Rough figures, taken from calculations and perturbed at random

β-Ga2O3, nearest-neighbor pair of a V_O vacancy and a zinc atom occupying a gallium site
functional: approximate HSE06
stabilization energy of the pair in Zn_Ga(-1) + v_O(0) → Zn_Ga–v_O(-1): 0.72 eV

alpha-Al2O3 (space group R-3c), C on Al's site next to interstitial O
functional: approximate HSE06
fixed-charge binding energy (q = +1): 0.99 eV

monoclinic HfO2 (space group P21/c), Al on Hf's site next to Sn on Hf's site
functional: approximate HSE06
remark: the host may rearrange around Al_Hf–Sn_Hf(+1)
transition level for +1/0 relative to the VBM: 0.12 eV